Learned estimates of DFT results for possibly hypothetical materials:

| crystal | symmetry | system | method | remark | result |
|---|---|---|---|---|---|
| AgCd2F5 | P3m1 | (0001) surface, from the bulk band edges | ML-HSE06 | - | ionization potential 7.86 eV |
| In | Fm-3m | dilute P solute | ML-r2SCAN | - | heat of solution from its element 0.86 eV |
| CaBiO<sub>2</sub>(NO<sub>3</sub>) | Cm | - | ML-r2SCAN | without LO-TO splitting | highest zone-center phonon frequency 1460 cm⁻¹ |
| Fm-3m CaO(100) on Fm-3m Ba2MgWO6(110) | - | - | ML-r²SCAN+rVV10 with HSE06 band edges | - | valence offset (film less substrate) 1.15 eV |
| Ba<sub>2</sub>AlNbO<sub>6</sub> (barium aluminum niobate) | P3m1 | - | ML-r2SCAN | without LO-TO splitting | highest zone-center phonon frequency 792 cm⁻¹ |
| Sr<sub>4</sub>(GeAs<sub>2</sub>)As<sub>2</sub> | Pnma | (1 0 3) surface, from the bulk band edges | ML-HSE06 | - | ionization potential 3.10 eV |
| RbPd(BF<sub>4</sub>)<sub>3</sub> | P1 | - | ML-HSE06 | - | predicted band gap 4.08 eV |
| NdTa(AlO3)2 | P63mc | - | ML-HSE06 | 4f levels left out | predicted band gap 1.88 eV |
| Pt | Fm-3m | dilute Ba solute | ML-r2SCAN | - | heat of solution from its element 1.43 eV |
| EuCuGa<sub>3</sub> | I4mm | - | ML-r2SCAN | - | bulk modulus 74 GPa |
| HfRu/CdS (000-1) Schottky contact | - | - | ML-r2SCAN | - | interface energy 0.26 J/m² |
| Zn0.4375Cd0.5625Se/InP on InP(001) | - | - | ML-HSE06 + SOC | this method failed a lab check | electron barrier from the first layer into the second 0.07 eV |